Surrogate-model predictions

One Te atom in place of a host O atom next to Cd substituting for Be in bromellite (BeO) was studied in ML-estimated HSE06 (remark: shallow levels aren't counted), where its location of ε(0/-2) above the valence band edge equals 8.02 eV.
Interstitial S atoms with charge +2 in SiGe, ordered as zinc blende (the real alloy is random) was studied in surrogate HSE06, where its energy barrier for diffusion (excluding formation) equals 1.37 eV.
Within estimated HSE06, Mg on Ti's site next to W on Ti's site in rutile TiO2 (P42/mnm) (remark: shallow levels aren't counted) is found to have a thermodynamic +2/0 level above the valence band of 0.35 eV.
Substitutional boron on the hafnium sublattice next to beryllium replacing a hafnium atom in monoclinic HfO2 was studied in ML-predicted HSE06, where its binding energy (Fermi level at mid-gap) equals 0.2 eV.
Within surrogate HSE06, substitutional Y on the Ga sublattice beside a Fe atom occupying a Ga site in wurtzite GaN (remark: shallow levels aren't counted) is found to have a transition level below conduction band (+1/0) of 3.14 eV.
Interstitial vanadium diffusion in ordered crystalline InGaZnO4 (P2/m) (q = +5) was studied in surrogate r2SCAN, where its migration barrier equals 1.68 eV.
Within surrogate HSE06, the nearest-neighbour pair of interstitial Cr and interstitial H in zinc-blende GaP (remark: shallow levels aren't counted) is found to have a E_C − ε(0/-1) of 0.26 eV.
Within ML-estimated DFT (r2SCAN), interstitial vanadium diffusion in C (carbon) (Fd-3m, No. 227) (diamond-cubic, q = +2) is found to have a migration barrier of 2.21 eV.
Within estimated HSE06, La(Si) diffusing via V(Si), q = +1 in silicon is found to have a migration energy of 2.76 eV.
An empty Hf lattice site directly beside the Hf vacancy in zircon-type HfSiO4 was studied in ML-predicted HSE06 (remark: shallow levels aren't counted), where its transition level for 0/-2 relative to the VBM equals 1.81 eV.
Within ML-r2SCAN, interstitial cadmium diffusion in Ga2O3 (C2/m) (β-phase, charge +2) is found to have a migration energy of 0.6 eV.
As on O's site next to a vacancy of In in c-In2O3 was studied in estimated HSE06 (remark: shallow levels aren't counted), where its transition level above valence band (+5/+4) equals 0.45 eV.